ML-r²SCAN with HSE06 band edges gives an oxygen-site vacancy in Lu₂O₃ (space group No. 206) (remark: further charges may be stable) an acceptor ionization energy (0/-) of 5.43 eV.

ML-DFT-HSE06 predicts that a substitutional yttrium impurity at the aluminum site in AlGaAg₂Se₄ (space group No. 82) (remark: further charges may be stable) has an acceptor ionization energy (0/-) of 2.23 eV.

ML-DFT-HSE06 gives a substitutional magnesium impurity at the aluminum site in Al₂Ag₂TeS₃ (space group No. 5) (remark: further charges may be stable) an acceptor ionization energy (0/-) of 0.28 eV.

ML-DFT-HSE06 gives a substitutional fluorine impurity at the oxygen site in SnO₂ (space group No. 136) (remark: further charges may be stable) an acceptor ionization energy (0/-) of 3.34 eV.

ML-DFT-HSE06 predicts that a substitutional sulfur impurity at the fluorine site in RbCsAs₂F₁₂ (space group No. 5) (remark: further charges may be stable) has an acceptor ionization energy (0/-) of 5.36 eV.

ML-DFT-HSE06 predicts that a substitutional nitrogen impurity at the oxygen site in Ba₆SrZrB₆O₁₈ (space group No. 148) (remark: further charges may be stable) has an acceptor ionization energy (0/-) of 2.18 eV.

ML-DFT-HSE06 predicts that Bi on O's site in HfV2O7 (space group Pa-3) (remark: further charges may be stable) has an acceptor ionization energy (0/-) of 3.52 eV.

ML-r²SCAN with HSE06 band edges predicts that Li on Be's site in BeZnSnGeP4 (space group I-4) (remark: further charges may be stable) has an acceptor ionization energy (0/-) of 0.03 eV.